Estimated by a model fitted to DFT

crystal; space group; case; functional; remark; result
α-Al2O3; -; C replacing an O atom paired with an extra, interstitial O atom; estimated HSE06; shallow levels aren't counted; +2/+1 level relative to the VBM 3.01 eV
GeO2; P42/mnm; Fe atom at an interstitial site in charge state 0, rutile; surrogate HSE06; -; migration barrier 0.43 eV
wurtzite ZnO; -; beryllium replacing a zinc atom paired with magnesium on the zinc site; surrogate HSE06; shallow levels aren't counted; thermodynamic charge transition level (+1/0) from the valence band 0.13 eV
InGaZnO4; P2/m; complex of beryllium in place of one indium atom and niobium replacing a zinc atom, an ordered alloy; ML-predicted HSE06; -; fixed-charge binding energy for Be_In(-1) + Nb_Zn(+3) → Be_In–Nb_Zn(+2) 1.21 eV
In0.5Ga0.5As, with In and Ga in alternate (001) planes (the real alloy is mostly random); -; Si-on-In substitution as a nearest neighbour of substitutional P on the Ga site; ML-HSE06; -; binding energy associated with P_Ga(+1) + Si_In(+1) → P_Ga–Si_In(+2) -0.21 eV
MgO; -; interstitially diffusing C in the -2 charge state, rock-salt; ML-predicted r2SCAN; -; migration barrier 2.23 eV
zinc-blende AlAs; -; +3 state of mobile interstitial Lu; estimated r2SCAN; -; kinetic barrier to long-range diffusion 1.62 eV
monoclinic HfO2; P21/c; first-neighbour pair formed by a single Na interstitial and one Li atom in an interstitial position; ML-predicted HSE06; -; complex binding energy, Li_i(+1) + Na_i(+1) → Li_i–Na_i(+2) -0.07 eV
α-SnO; -; one Cr atom in an interstitial position with Ga on the Sn sublattice as its nearest neighbour; ML-predicted HSE06; -; equilibrium binding energy at the conduction band's bottom 0.85 eV
monoclinic ZrO2; -; Ga_Zr-Na_Zr pair; ML-HSE06; shallow levels aren't counted; transition level for -1/-2 relative to the VBM 1.13 eV
zinc-blende ZnS; -; complex of S on the Zn site and an extra, interstitial K atom; ML-HSE06; -; complex binding energy for total charge -1 1.72 eV
β-Ga2O3; C2/m; complex of S at a site normally held by O and W occupying one Ga site at nearest-neighbour separation; estimated HSE06; shallow levels aren't counted; charge transition level (+5/+3) below the conduction band minimum 3.35 eV